Machine-learning estimates, not calculations

[estimated HSE06] HfO2 (Pca21), (Si_Hf + Be_Hf) complex: association energy for Be_Hf^× + Si_Hf^• → (Be_Hf–Si_Hf)^• (energy cost of separating the pair) = 1.32 eV
[estimated HSE06] Si, (Fe_i + Fe_i) complex (remark: shallow levels aren't counted): (+1/0) level relative to the valence band maximum = 0.73 eV
[surrogate HSE06] monoclinic O2Zr, (Na_i + Y_Zr) complex: association energy for Y_Zr′ + Na_i^• → (Y_Zr–Na_i)^× (energy cost of separating the pair) = 0.3 eV
[ML-estimated HSE06] wurtzite AlN (P63mc), C on N's site next to K on Al's site (remark: shallow levels aren't counted): (-2/-3) level relative to the valence band maximum = 4.11 eV
[estimated HSE06] α-quartz O2Si, (Nb_Si + As_O) complex: association energy for As_O^••• + Nb_Si^• → (As_O–Nb_Si)^•••• (energy cost of separating the pair) = 0.09 eV
[estimated HSE06] 4H-CSi, (Ni_i + Ti_C) complex (remark: shallow levels aren't counted): (+2/+1) level relative to the valence band maximum = 0.73 eV
[surrogate HSE06] sapphire (Al2O3), (W_Al + In_Al) complex: association energy for In_Al^× + W_Al′′ → (In_Al–W_Al)′′ (energy cost of separating the pair) = 0.44 eV
[surrogate HSE06] Ge, (Te_Ge + S_Ge) complex (remark: shallow levels aren't counted): (+2/0) level relative to the valence band maximum = 0.65 eV